Estimated by a model fitted to DFT

## Pna21 ZnCl2(010) on P3m1 CuScS2(11-20)
estimated r2SCAN+rVV10 results
work of separation: 1.06 J/m²

## TiTc(100) on a V<sub>8</sub>N(110) substrate
estimated r2SCAN+rVV10 results
work of separation: 6.82 J/m²

## R-3c GaF3(01-12) on I4/mmm OsAl2(001)
estimated r2SCAN+rVV10 results
work of separation: 1.52 J/m²

## Mo<sub>3</sub>Te<sub>4</sub>(10-11) on a Li<sub>2</sub>CeN<sub>2</sub>(0001) substrate
estimated r2SCAN+rVV10 results
remark: this method failed a lab check: work of separation
work of separation: 0.76 J/m²

## Ba<sub>3</sub>SnO(110) on a ZnSiAs<sub>2</sub>(110) substrate
estimated r2SCAN+rVV10 results
remark: this method failed a lab check: work of separation
work of separation: 1.18 J/m²

## Pm-3m FeNi3(110) on P-3m1 Sm2O2S(0001)
estimated r2SCAN+rVV10 results
remark: this method failed a lab check: work of separation
work of separation: 2.15 J/m²

## Cr(110) on a HfMo<sub>2</sub>(110) substrate
estimated r2SCAN+rVV10 results
work of separation: 3.98 J/m²

## HoHg(110) on a Cs(100) substrate
estimated r2SCAN+rVV10 results
work of separation: 0.65 J/m²

## P-6m2 NbN(10-10) on Fddd Ag2SeO4(011)
estimated r2SCAN+rVV10 results
remark: this method failed a lab check: work of separation
work of separation: 0.86 J/m²

## MgF<sub>2</sub>(100) on a ScN(100) substrate
estimated r2SCAN+rVV10 results
work of separation: 0.47 J/m²

## litharge-structured PbO(001) covered by Mo(110)
estimated r2SCAN+rVV10 results
remark: this method failed a lab check: a work of adhesion's change between two substrates
work of separation: 0.96 J/m²

## AlGaAs<sub>2</sub>(100) [zincblende (110)] on a Ga<sub>2</sub>AsP(100) [zincblende (110)] substrate
estimated r2SCAN+rVV10 results
work of separation: 2.07 J/m²

## LaRu<sub>2</sub>(110) on a Sr<sub>3</sub>V<sub>2</sub>O<sub>8</sub>(01-12) substrate
estimated r2SCAN+rVV10 results
remark: this method failed a lab check: work of separation
work of separation: 1.54 J/m²

## BaAg<sub>2</sub>(011) on a Ca<sub>4</sub>As<sub>2</sub>O(001) substrate
estimated r2SCAN+rVV10 results
remark: this method failed a lab check: work of separation
work of separation: 0.78 J/m²

## V-ended A15-structured V<sub>3</sub>Si(001) covered by Ca(001)
estimated r2SCAN+rVV10 results
remark: this method has passed no lab check, and failed one on pairs that react
work of separation: 2.01 J/m²

## Pd(110) on an In<sub>2</sub>Ge<sub>2</sub>O<sub>7</sub>(010) substrate
estimated r2SCAN+rVV10 results
remark: this method failed a lab check: work of separation
work of separation: 1.63 J/m²

## Fddd TiSi2(010) on Pm-3m MgAg(110)
estimated r2SCAN+rVV10 results
work of separation: 1.94 J/m²

## TiGa<sub>3</sub>(101) on an Al(111) substrate
estimated r2SCAN+rVV10 results
work of separation: 2.43 J/m²

## Cmcm CaTi2O4(001) on C2/m Y2Si2O7(010)
estimated r2SCAN+rVV10 results
remark: this method failed a lab check: work of separation
work of separation: 1.73 J/m²

## La<sub>10</sub>Si<sub>8</sub>O<sub>3</sub>(10-10) on a HfN(100) substrate
estimated r2SCAN+rVV10 results
work of separation: 1.61 J/m²

## Y<sub>5</sub>Si<sub>3</sub>(0001) on a Li<sub>3</sub>P(10-10) substrate
estimated r2SCAN+rVV10 results
remark: this method failed a lab check: work of separation
work of separation: 1.4 J/m²

## Mg(0001) on a TaN(11-20) (P-62m) substrate
estimated r2SCAN+rVV10 results
work of separation: 2.4 J/m²

## I4/mcm Cr5B3(112) on Cmcm YGe3(010)
estimated r2SCAN+rVV10 results
work of separation: 3.41 J/m²

## R-3m BaTiF6(11-20) on R-3m RbLaSe2(10-14)
estimated r2SCAN+rVV10 results
work of separation: 0.3 J/m²